Estimates, from a fitted model

# ML-estimated band gap [electron volts]; ML-estimated melting point [K]; ML-estimated bulk modulus [GPa]; ML-estimated Debye temperature Θ_D [K]; ML-estimated volume per atom [Å³]
Al2Ba3P4S16: 3.62, 1172, 29, 249, 24.9
Rb3Sb1.94As0.06Br9: 2.40, 868, 14, 136, 36.7
Mn0.51Zn0.49SiN2: 3.77, 1825, 200, 693, 10.75
In0.91Ga0.09N: 1.10, 1626, 130, 399, 15.03
Ga2SnTiO6: 2.70, 1356, 100, 415, 12.40
In0.7Ga0.3As0.65P0.35: 1.03, 1196, 67, 283, 25.4
Sr2Ni0.9Zn0.1MoO6: 2.15, 1951, 150, 420, 12.15
CrAsS4: 1.15, 936, 25, 268, 20.6
Sn0.35Te0.41Pb0.65Se0.59: 0.12, 1115, 47, 183, 30.1
In2Sr3P4O16: 4.35, 1635, 77, 423, 12.93
Ca3SeTe2 (space group P-3m1, trigonal): 3.56, 2092, 44, 267, 30.0
LaCd3P2.4As0.6 (space group P63/mmc, hexagonal): 0.66, 1312, 60, 257, 24.1
ZrH7C6Br4N: 2.80, 563, 9, 183, 15.84
YKSe2: 3.27, 1719, 40, 256, 28.6
Hg3RbK3I10: 2.65, 579, 12, 98.7, 42.6
Er2HgS4: 1.95, 1673, 75, 209, 24.3
CuKC3N3: 3.49, 538, 18, 203, 18.33
LiSnP3O9: 4.96, 908, 38, 377, 13.30
ScLi3S3: 2.89, 1470, 49, 454, 17.28
Li0.09Ag0.91AlSe2: 2.64, 1205, 55, 212, 23.8
CsSn0.12Ge0.88Br3: 2.36, 691, 14, 141, 36.3
Si6PrS8: 2.01, 1276, 41, 323, 22.0
W3Mn2O8: 1.67, 1706, 160, 384, 11.51
Zn2Ni2Nb2O9: 2.86, 1727, 160, 479, 10.98
Al0.9979Fe0.0021N: 6.01, 2922, 210, 972, 10.37
Nb2PdS4Se2: 0.76, 1377, 52, 243, 19.65
FeTe0.06C4.94O5: 4.04, 709, 23, 307, 15.78
HSrSmO3: 5.15, 1643, 90, 368, 13.55
C0.75N0.25: 2.83, 1065, 40, 520, 11.20
Fe0.05Sb0.95F3: 3.58, 565, 19, 210, 16.21
Tl3P0.01As0.99Se3: 1.33, 570, 19, 103, 28.6
Cd4Ta0.1Bi0.9B3O10: 3.11, 1344, 110, 338, 12.20